Interstitial H in Cs3La2Pa3Br18 (P-3m1) (in the growth that favours it most) was studied in ML-r2SCAN+rVV10 with HSE06 band edges (remark: further charges may be stable), where its formation energy for E<sub>F</sub> in the middle of the band gap equals 1.0 eV.
Within ML-r2SCAN with HSE06 band edges, Zr<sub>La</sub> in La<sub>2</sub>Ag<sub>2</sub>O<sub>2</sub>TeSe (P4mm) (in the growth limit that most favours this defect) (remark: further charges may be stable) is found to have a formation energy for E<sub>F</sub> in the middle of the band gap of 1.4 eV.
F on O's site in Ga4GeO8 (C2/m) (in the growth that favours it most) was studied in ML-r2SCAN with HSE06 band edges (remark: further charges may be stable), where its formation energy for E<sub>F</sub> in the middle of the band gap equals -0.5 eV.
Interstitial H in Y2(CN2)3 (C2/m) (in the growth that favours it most) was studied in ML-r2SCAN with HSE06 band edges (remark: further charges may be stable), where its formation energy for E<sub>F</sub> in the middle of the band gap equals 1.1 eV.
Within an ML model of the study of a defect (r2SCAN+rVV10, against HSE06's band edges), Zn<sub>Ga</sub> in ordered In<sub>0.2</sub>Ga<sub>0.7</sub>Al<sub>0.1</sub>As (P1) (remark: further charges may be stable) is found to have a defect formation energy E<sub>f</sub> (E<sub>F</sub> at midgap, most favorable chemical potentials) of -0.1 eV.
Mn on In's site in In2O3 (Ia-3) was studied in an ML model of the study of a defect (r2SCAN, against HSE06's band edges) (remark: further charges may be stable), where its defect formation energy E<sub>f</sub> (E<sub>F</sub> at midgap, most favorable chemical potentials) equals -0.2 eV.
Within ML-r2SCAN with HSE06 band edges, H<sub>P</sub> in C<sub>4</sub>H<sub>12</sub>O<sub>6</sub>P<sub>2</sub> (P-1) (in the growth limit that most favours this defect) (remark: further charges may be stable) is found to have a formation energy for E<sub>F</sub> in the middle of the band gap of 3.9 eV.
Mg<sub>Ga</sub> in Ba<sub>4</sub>Ga<sub>2</sub>O<sub>7</sub> (P2<sub>1</sub>/c) (in the growth limit that most favours this defect) was studied in ML-r2SCAN with HSE06 band edges (remark: further charges may be stable), where its formation energy for E<sub>F</sub> in the middle of the band gap equals -0.2 eV.
An indium-on-erbium antisite in Er<sub>2</sub>Fr<sub>3</sub>InS<sub>7</sub>Se<sub>6</sub>Te (P-1) (defect formation energy minimized over growth conditions) was studied in ML-r2SCAN+rVV10 with HSE06 band edges (remark: further charges may be stable), where its formation energy for E<sub>F</sub> in the middle of the band gap equals 0.3 eV.
Within ML-r2SCAN+rVV10 with HSE06 band edges, Pm<sub>Cd</sub> in BaCdGa<sub>2</sub>Sb<sub>2</sub>Te<sub>2</sub> (P2<sub>1</sub>) (in the growth limit that most favours this defect) (remark: further charges may be stable) is found to have a formation energy for E<sub>F</sub> in the middle of the band gap of 1.7 eV.
Within ML-r2SCAN+rVV10 with HSE06 band edges, Zn on Ga's site in InGa3As4 (P-43m) (in the growth that favours it most) (remark: further charges may be stable) is found to have a formation energy for E<sub>F</sub> in the middle of the band gap of 0.0 eV.
Within ML-r2SCAN+rVV10 with HSE06 band edges, Cu<sub>Zn</sub> in ordered Cd<sub>0.5</sub>Zn<sub>0.5</sub>Te (P-4m2) (in the growth limit that most favours this defect) (remark: further charges may be stable) is found to have a formation energy for E<sub>F</sub> in the middle of the band gap of 0.0 eV.
Within ML-r2SCAN+rVV10 with HSE06 band edges, Nd on Sn's site in SnS (Pnma) (in the growth that favours it most) (remark: further charges may be stable) is found to have a formation energy for E<sub>F</sub> in the middle of the band gap of 0.7 eV.
Within ML-r2SCAN+rVV10 with HSE06 band edges, N on Se's site in ZnBe2Se3 (I-4m2) (in the growth that favours it most) (remark: further charges may be stable) is found to have a formation energy for E<sub>F</sub> in the middle of the band gap of 1.2 eV.
La<sub>Hg</sub> in Cu<sub>6</sub>Hg<sub>3</sub>As<sub>4</sub>S<sub>12</sub> (R3) (in the growth limit that most favours this defect) was studied in ML-r2SCAN with HSE06 band edges (remark: further charges may be stable), where its formation energy for E<sub>F</sub> in the middle of the band gap equals 1.7 eV.
Within an ML model of the study of a defect (r2SCAN, against HSE06's band edges), interstitial H in Ag2ZnIn2S5 (Cm) (remark: further charges may be stable) is found to have a defect formation energy E<sub>f</sub> (E<sub>F</sub> at midgap, most favorable chemical potentials) of 1.0 eV.
Within an ML model of the study of a defect (r2SCAN, against HSE06's band edges), Al<sub>Si</sub> in ordered Ge<sub>0.75</sub>Si<sub>0.25</sub> (P-4m2) (remark: further charges may be stable) is found to have a defect formation energy E<sub>f</sub> (E<sub>F</sub> at midgap, most favorable chemical potentials) of 0.0 eV.
Within an ML model of the study of a defect (r2SCAN+rVV10, against HSE06's band edges, with one trapped carrier's self-interaction removed), O on S's site in In2S3 (P-4m2) (remark: further charges may be stable) is found to have a defect formation energy E<sub>f</sub> (E<sub>F</sub> at midgap, most favorable chemical potentials) of 0.5 eV.
O<sub>S</sub> in Cu<sub>2</sub>ZnSiTeS<sub>3</sub> (Cm) (in the growth limit that most favours this defect) was studied in ML-r2SCAN with HSE06 band edges (remark: further charges may be stable), where its formation energy for E<sub>F</sub> in the middle of the band gap equals 1.6 eV.
Within ML-r2SCAN with HSE06 band edges, Eu<sub>Ag</sub> in Ag<sub>2</sub>PS<sub>3</sub>F (C2/c) (in the growth limit that most favours this defect) (remark: further charges may be stable) is found to have a formation energy for E<sub>F</sub> in the middle of the band gap of 1.9 eV.
Mg<sub>Y</sub> in YF<sub>3</sub> (Pnma) (in the growth limit that most favours this defect) was studied in ML-r2SCAN with HSE06 band edges (remark: further charges may be stable), where its formation energy for E<sub>F</sub> in the middle of the band gap equals -1.1 eV.
Within ML-r2SCAN+rVV10 with HSE06 band edges, V<sub>Sb</sub> in CdGeSbP (Cc) (in the growth limit that most favours this defect) (remark: further charges may be stable) is found to have a formation energy for E<sub>F</sub> in the middle of the band gap of 1.6 eV.
Ni<sub>Mg</sub> in MgCl<sub>2</sub> (Ibam) (in the growth limit that most favours this defect) was studied in ML-r2SCAN+rVV10 with HSE06 band edges (remark: further charges may be stable), where its formation energy for E<sub>F</sub> in the middle of the band gap equals 0.6 eV.
Within an ML model of the study of a defect (r2SCAN, against HSE06's band edges), K<sub>i</sub> in ordered Hf<sub>0.25</sub>Zr<sub>0.75</sub>O<sub>2</sub> (P1) (remark: further charges may be stable) is found to have a defect formation energy E<sub>f</sub> (E<sub>F</sub> at midgap, most favorable chemical potentials) of 6.2 eV.
Within ML-r2SCAN with HSE06 band edges, Mg<sub>La</sub> in Ca<sub>4</sub>LaO(BO<sub>3</sub>)<sub>3</sub> (Cm) (in the growth limit that most favours this defect) (remark: further charges may be stable) is found to have a formation energy for E<sub>F</sub> in the middle of the band gap of 0.5 eV.
Within ML-r2SCAN with HSE06 band edges, Cl<sub>O</sub> in Nb<sub>2</sub>MoO<sub>8</sub> (P1) (in the growth limit that most favours this defect) (remark: further charges may be stable) is found to have a formation energy for E<sub>F</sub> in the middle of the band gap of 0.5 eV.
Within ML-r2SCAN with HSE06 band edges, N<sub>Ge</sub> in ordered Ge<sub>0.1875</sub>Si<sub>0.8125</sub> (P1) (in the growth limit that most favours this defect) (remark: further charges may be stable) is found to have a formation energy for E<sub>F</sub> in the middle of the band gap of 3.7 eV.
Within ML-r2SCAN with HSE06 band edges, Li<sub>Zn</sub> in Cu<sub>2</sub>ZnSiTe<sub>3</sub>S (Cm) (in the growth limit that most favours this defect) (remark: further charges may be stable) is found to have a formation energy for E<sub>F</sub> in the middle of the band gap of -0.2 eV.
Within ML-r2SCAN+rVV10 with HSE06 band edges, Mn on In's site in InAlSb2 (P-4m2) (in the growth that favours it most) (remark: further charges may be stable) is found to have a formation energy for E<sub>F</sub> in the middle of the band gap of 0.4 eV.
S on As's site in LiSiAsTe (Pca21) (in the growth that favours it most) was studied in ML-r2SCAN with HSE06 band edges (remark: further charges may be stable), where its formation energy for E<sub>F</sub> in the middle of the band gap equals 1.6 eV.
Se<sub>S</sub> in AgPS (Pnma) (in the growth limit that most favours this defect) was studied in ML-r2SCAN with HSE06 band edges (remark: further charges may be stable), where its formation energy for E<sub>F</sub> in the middle of the band gap equals 0.1 eV.